Learned estimates of DFT results for real and hypothetical materials (not simulated directly)

## I-42d MgSiAs2(100) on I4/mmm Ba3In2O6(001), fit 2
ML-r²SCAN+rVV10 with HSE06 band edges results
valence-band offset (film minus the substrate): 1.63 eV